FePt/Ge (001) interface by ML-r2SCAN with HSE06 band edges (remark: this method failed a lab check) -> electron Schottky barrier 0.6 eV
MgSiSbP (space group I2₁2₁2₁), phosphorus vacancy defect, growth conditions giving the lowest defect formation energy by ML-r2SCAN with HSE06 band edges (remark: further charges may be stable) -> E_form (EF at midgap) 2.2 eV
LiAsF6 (space group R-3) by ML-r2SCAN0 (remark: without LO-TO splitting) -> highest-frequency Γ mode without LO–TO splitting 719 1/cm
PuNi2Ge2 (space group I4/mmm) by ML-DFT-r2SCAN -> intraband plasma frequency 3.3 eV
ordered Sr₀.₁₂₅Ca₀.₈₇₅ZrO₃ (001) surface (space group I4̄m2) by ML-DFT-r2SCAN -> surface energy per unit area 1.2 J/m2
InGaN2 (space group P-4m2), N vacancy by ML-r2SCAN with HSE06 band edges (remark: further charges may be stable) -> (+1/0) donor level above the valence band 1.3 eV
monolayer HfS2 on VN(100) by ML-r2SCAN+rVV10 -> unrelaxed W_sep 0.8 J/m2
MgIn₂TeS₃ (space group P1) by ML-r2SCAN and r2SCAN+rVV10 -> ε(0) 9
amorphous Ga37Si17Ge12Se34 by ML-r2SCAN with HSE06's shift (remark: a learned potential made the glass; this method failed a lab check) -> estimated Eg (Tauc) 1.1 eV
Ra₃Te₂O₉ (space group P6₃/mmc), titanium substituting for tellurium by an ML model of the study of a defect (r2SCAN, against HSE06's band edges, with one trapped carrier's self-interaction removed) (remark: further charges may be stable) -> defect formation energy (DFE) with EF at the center of the band gap, under defect-favoring growth conditions 2.1 eV
melilite-type Ba₂ZnGe₂O₇, T/K = 300 by ML-DFT-r2SCAN -> isotopically pure lattice thermal conductivity 2.3 W/m·K
P₂MnSe₄ (space group R3̄m), neutral manganese vacancy defect, Mn-rich by ML-r2SCAN+rVV10 -> defect formation enthalpy ΔHf 2.0 eV
crystalline Hf₃ZrC₄ deposited on Al₂O₃, interfacial oxygen 2 nm⁻² by ML-DFT-r2SCAN (remark: a learned potential made the glass) -> rigid work of separation 3.3 J/m2
Ni (nickel), dilute Cu impurity by ML-DFT-r2SCAN -> solution enthalpy referenced to the pure solute element 0.2 eV
amorphous Hf44Zr35Mg11Si10 oxide by ML-DFT-r2SCAN (remark: a learned potential made the glass) -> zero-frequency dielectric constant 18
Ag₂MgSnS₄ (space group I4̄2m) by ML-DFT-r2SCAN -> modulus of rigidity (G) 15 GPa